Estimated by a model fitted to DFT

cubic scandium oxide [Ia-3, cubic], carbon–zinc complex (C_{O}–Zn_{Sc}) by ML-HSE06 (remark: shallow levels aren't counted) -> (5+/3+) charge transition level above the VBM 2.24 eV
3C-gallium phosphide, tungsten–lithium complex (W_{Ga}–Li_{i}) by ML-estimated HSE06 (remark: shallow levels aren't counted) -> (1+/0) charge transition level above the VBM 1.42 eV
monoclinic ZrO2 [P21/c], Ge on Zr's site next to interstitial Cl by ML-predicted HSE06 -> binding energy of the complex for neutral defects (positive if bound) 0.75 eV
2H-aluminum nitride, arsenic–vacancy complex (As_{N}–v_{N}) by estimated HSE06 (remark: shallow levels aren't counted) -> (2+/1+) charge transition level above the VBM 1.09 eV